{"compound": "crystalline TiRe on amorphous ZrO2", "method": "ML-r2SCAN", "remark": "a learned potential made the glass", "W_sep (unrelaxed) [J/m^2]": 4.14}
{"compound": "BaLu₂O₄", "space_group": "Pnma, No. 62", "system": "substitutional Zr on the Lu site, in the growth limit that most favours this defect", "method": "ML-r2SCAN with HSE06 band edges", "remark": "further charges may be stable", "E_form (EF at midgap) [eV]": -1.45}
{"compound": "Zn₃Zr₃N", "space_group": "Amm2, No. 38", "method": "ML-r2SCAN, from the Fermi surface", "direction-averaged plasma frequency [eV]": 2.58}
{"compound": "SrTiO3/PbSnO3 on Ba0.5Pb0.5TiO3(001)", "method": "an ML model of a dielectric-dependent hybrid + SOC", "remark": "this method failed a lab check", "valence-band offset (SrTiO₃ minus PbSnO₃) [eV]": -0.23}
{"compound": "high-temperature BaSiO₃(001)/hexagonal MoS₂(0001) heterointerface", "method": "ML-r2SCAN+rVV10 with HSE06 band edges", "valence-band offset (BaSiO₃ minus MoS₂) [eV]": -0.96}
{"compound": "AuAlTe", "space_group": "C2/m, No. 12", "method": "ML-PBEsol", "electrical resistivity at 300 K [μΩ cm]": 43.3}
{"compound": "NaTaO3/Ba0.5Pb0.5SnO3 on Sr0.5Pb0.5HfO3(001)", "method": "an ML model of a dielectric-dependent hybrid + SOC", "remark": "this method failed a lab check", "valence-band offset (NaTaO₃ minus Ba₀.₅Pb₀.₅SnO₃) [eV]": 0.04}
{"compound": "SrInSnH", "space_group": "P3m1, No. 156", "method": "ML-r2SCAN", "B0 [GPa]": 39.3}
{"compound": "Ag₂AlBO₄", "space_group": "I4̄, No. 82", "method": "ML-HSE06", "estimated Eg [eV]": 2.46}
{"compound": "Hf₃Ta₆TiSn₂C₁₂", "space_group": "C2/m, No. 12", "system": "(100)-oriented surface", "method": "ML-r2SCAN", "vacuum work function [eV]": 4.21}
{"compound": "Mg(101̄0)/single-layer SnO junction", "method": "ML-r2SCAN+rVV10 with HSE06 band edges", "remark": "this method failed a lab check", "n-type Schottky barrier height [eV]": 1.48}
{"compound": "InSe(0001) (P6₃/mmc)/hexagonal BaAgP(101̄0) heterointerface", "method": "ML-r2SCAN+rVV10 with HSE06 band edges", "valence-band offset (InSe minus BaAgP) [eV]": -1.48}